Machine-learning estimates, not calculations

estimated r2SCAN+rVV10 predicts that a Mo (110) coating on orthorhombic perovskite-structured NaTaO3 (010) (remark: this method failed a lab check: a work of adhesion's change between two substrates) has a separation work of 0.9 J m-2.
estimated r2SCAN+rVV10 gives a Ca (110)/Ba2ZnAs2 (110) junction (remark: this method failed a lab check: work of separation) an ideal work of separation (W_sep) of 0.8 J m-2.
estimated r2SCAN+rVV10 predicts that a Nb5B6 (010)/Si (111) junction (remark: this method failed a lab check: work of separation) has an ideal work of separation (W_sep) of 3.9 J m-2.
estimated r2SCAN+rVV10 predicts that a Sr (0001)/Er (10-11) junction has an ideal work of separation (W_sep) of 1.4 J m-2.
estimated r2SCAN+rVV10 predicts that a Zr5Ge3 (10-10)/Ir2P (100) junction has an ideal work of separation (W_sep) of 5.5 J m-2.
estimated r2SCAN+rVV10 gives Pnma Ir2Si(001) on I-42d AgGaS2(101) (remark: this method failed a lab check: work of separation) an ideal work of separation (W_sep) of 1.8 J m-2.
estimated r2SCAN+rVV10 predicts that a Mo3Al2C (100)/Pb (100) junction has an ideal work of separation (W_sep) of 2.1 J m-2.
estimated r2SCAN+rVV10 predicts that Cmcm FeAl6(111) on Fm-3m Ag(111) has an ideal work of separation (W_sep) of 2.1 J m-2.
estimated r2SCAN+rVV10 gives a LiPd (0001)/MoB (001) junction an ideal work of separation (W_sep) of 3 J m-2.
estimated r2SCAN+rVV10 predicts that an Al (111) coating on Sr-terminated cubic perovskite-structured SrMoO3 (001) (remark: this method has passed no lab check, and failed one on pairs that react) has a separation work of 1 J m-2.
estimated r2SCAN+rVV10 predicts that Im-3m V(110) on Pm-3m HoMg(110) has an ideal work of separation (W_sep) of 2.9 J m-2.
estimated r2SCAN+rVV10 gives a MgI2 (0001)/cubic ZrO2 (111) junction an ideal work of separation (W_sep) of 0.3 J m-2.
estimated r2SCAN+rVV10 gives a Nb3S4 (10-10)/MgPd (100) junction an ideal work of separation (W_sep) of 1.9 J m-2.
estimated r2SCAN+rVV10 gives a Cu2GeTe3 (010)/Ti5Si3 (10-10) junction an ideal work of separation (W_sep) of 2.3 J m-2.
estimated r2SCAN+rVV10 predicts that a Rb2PtS2 (011)/SrMg2Bi2 (0001) junction has an ideal work of separation (W_sep) of 0.5 J m-2.
estimated r2SCAN+rVV10 predicts that a Hf (0001) coating on MnP-structured PtSi (210) (remark: this method has passed no lab check, and failed one on pairs that react) has a separation work of 4.1 J m-2.
estimated r2SCAN+rVV10 gives a MnSb (10-10)/Ti8Se3 (20-1) junction an ideal work of separation (W_sep) of 2.8 J m-2.
estimated r2SCAN+rVV10 gives a NbO (100)/Ac (100) junction an ideal work of separation (W_sep) of 2.3 J m-2.
estimated r2SCAN+rVV10 gives P4/nmm CuMnAs(100) on P63/m Si3N4(0001) (remark: this method failed a lab check: work of separation) an ideal work of separation (W_sep) of 2.3 J m-2.
estimated r2SCAN+rVV10 predicts that a CuS (0001)/Cu3PSe4 (010) junction (remark: this method failed a lab check: work of separation) has an ideal work of separation (W_sep) of 0.8 J m-2.
estimated r2SCAN+rVV10 gives a Cu (100)/NbSb2 (20-1) junction an ideal work of separation (W_sep) of 2.1 J m-2.
estimated r2SCAN+rVV10 gives a NdPt2 (110)/CsBr (110) junction (remark: this method failed a lab check: work of separation) an ideal work of separation (W_sep) of 0.7 J m-2.
estimated r2SCAN+rVV10 gives a GeF2 (011)/NaF (100) junction an ideal work of separation (W_sep) of 0.4 J m-2.
estimated r2SCAN+rVV10 gives a Hf3Te2 (001)/AuBr (001) junction (remark: this method failed a lab check: work of separation) an ideal work of separation (W_sep) of 0.3 J m-2.